Estimates for ideal, clean interfaces

Task: estimate the estimated r2SCAN+rVV10 result for cubic Pb(100) on tetragonal Nb₅Ge₃(110).
Answer: ideal work of separation 2.09 J m-2

Q: What does estimated r2SCAN+rVV10 give for cubic Cu(111) on cubic ZnSe₂(100) (remark: this method failed a lab check: work of separation)?
A: The ideal work of separation is 1.62 J m-2.

Task: estimate the estimated r2SCAN+rVV10 result for rutile-type SiO₂(100) with a NiAl(110) overlayer (remark: this method failed a lab check: a work of adhesion's change between two substrates).
Answer: ideal work of separation 0.28 J m-2

Q: What does estimated r2SCAN+rVV10 give for I4/mcm CuAl2(101) on Pm-3m LaSn3(110)?
A: The ideal work of separation is 1.55 J m-2.

Q: What does estimated r2SCAN+rVV10 give for I41/amd LuPO4(100) on P2/c ZnWO4(110)?
A: The ideal work of separation is 0.84 J m-2.

Task: estimate the estimated r2SCAN+rVV10 result for rhombohedral Sr₂NI(0001) on tetragonal SrBr₂(110).
Answer: ideal work of separation 0.55 J m-2

Q: What does estimated r2SCAN+rVV10 give for P213 PdGa(110) on P4/nmm Ba2OTe(001) (remark: this method failed a lab check: work of separation)?
A: The ideal work of separation is 0.82 J m-2.

Task: estimate the estimated r2SCAN+rVV10 result for P63/mmc Nb4AlC3(0001) on Im-3m Li(100).
Answer: ideal work of separation 1.97 J m-2

Q: What does estimated r2SCAN+rVV10 give for cubic YSb(100) on cubic HfN(100)?
A: The ideal work of separation is 1.32 J m-2.

Task: estimate the estimated r2SCAN+rVV10 result for hexagonal CuAlO₂(10-10) on hexagonal MoS₂(0001).
Answer: ideal work of separation 0.37 J m-2

Q: What does estimated r2SCAN+rVV10 give for tetragonal TaO₂(100) on hexagonal MoN(11-20)?
A: The ideal work of separation is 2.58 J m-2.

Q: What does estimated r2SCAN+rVV10 give for cubic Ir(100) on orthorhombic PbBr₂(001) (remark: this method failed a lab check: work of separation)?
A: The ideal work of separation is 1.25 J m-2.